Al0.875Ga0.125As0.1875P0.8125/AlAsP (P fraction 0.4375) heterostructure grown on GaAs(001) by ML-HSE06 + spin-orbit coupling (remark: this method failed a lab check) -> conduction band discontinuity ΔE_c (positive if higher in AlAs0.5625P0.4375) 0.10 eV
In0.875Al0.125As/In0.875Ga0.125As0.0625P0.9375 on GaSb(110) by ML-HSE06 + spin-orbit coupling (remark: this method failed a lab check) -> conduction band discontinuity ΔE_c (positive if higher in In0.875Ga0.125As0.0625P0.9375) 0.09 eV
InGaAs (In fraction 0.6875)/In0.0625Ga0.9375As0.3125Sb0.6875 heterostructure grown on InP(001) by ML-HSE06 + spin-orbit coupling (remark: this method failed a lab check) -> conduction band discontinuity ΔE_c (positive if higher in In0.0625Ga0.9375As0.3125Sb0.6875) 0.64 eV
SiSn (Sn fraction 0.03125)/germanium heterostructure grown on Si0.21875Ge0.78125(001) by ML-HSE06 + spin-orbit coupling (remark: this method failed a lab check) -> conduction band discontinuity ΔE_c (positive if higher in Ge) 0.67 eV